ML-DD-RSH-CAM predicts that the K vacancy in KAgCuNbSe4 (Ama2) (remark: further charges may be stable) has a transition level above valence band (+1/0) of 0.11 eV.
ML-HSE06 gives O on C's site in Al5C3N (P63mc) (remark: further charges may be stable) a transition level above valence band (+1/0) of 1.62 eV.
ML-r²SCAN+rVV10 with HSE06 band edges gives an O antisite on the Se site in Sr2OSe (P4/nmm) (remark: further charges may be stable) a transition level above valence band (+1/0) of 0.40 eV.
ML-r²SCAN+rVV10 with HSE06 band edges gives a P-on-Mo substitution in MoO2 (P6_3/mmc) (remark: further charges may be stable) a transition level above valence band (+1/0) of 0.29 eV.
ML-HSE06 gives a Ge-on-B substitution in KNa2BO3 (Pmmn) (remark: further charges may be stable) a transition level above valence band (+1/0) of 2.07 eV.
ML-HSE06 predicts that a Cl-on-S substitution in HgCdS2 (Pna2_1) (remark: further charges may be stable) has a transition level above valence band (+1/0) of 1.33 eV.
ML-HSE06 predicts that the Ge vacancy in Zn2GeSiP4 (I-4) (remark: further charges may be stable) has a transition level above valence band (+1/0) of 0.76 eV.
ML-r²SCAN with HSE06 band edges gives Mo on Ta's site in Ta2Pd3Se8 (Pbam) (remark: further charges may be stable) a transition level above valence band (+1/0) of 0.80 eV.
ML-HSE06 gives As on Ga's site in GaAl2As3 (Cc) (remark: further charges may be stable) a transition level above valence band (+1/0) of 1.01 eV.
ML-HSE06 predicts that an As-on-Se substitution in La10Se19 (P4_2/n) (remark: further charges may be stable) has a transition level above valence band (+1/0) of 0.11 eV.
ML-r²SCAN with HSE06 band edges gives a Nd-on-Ca substitution in Ca2SnO4 (Pbam) (remark: further charges may be stable; 4f levels left out) a transition level above valence band (+1/0) of 4.42 eV.
ML-r²SCAN with HSE06 band edges gives F on O's site in MgGeO3 (C2/c) (remark: further charges may be stable) a transition level above valence band (+1/0) of 3.77 eV.
ML-HSE06 gives a Cl-on-O substitution in PdSeO3 (C2/m) (remark: further charges may be stable) a transition level above valence band (+1/0) of 1.27 eV.
ML-HSE06 predicts that a F-on-O substitution in MoO3 (P2_1/m) (remark: further charges may be stable) has a transition level above valence band (+1/0) of 2.19 eV.
ML-HSE06 gives N vacancy in BaAcTcN4 (P21/m) (remark: further charges may be stable) a transition level above valence band (+1/0) of 2.46 eV.
ML-r²SCAN with HSE06 band edges gives As on Ge's site in Ag2CdGeSe2S2 (C2) (remark: further charges may be stable) a transition level above valence band (+1/0) of 0.96 eV.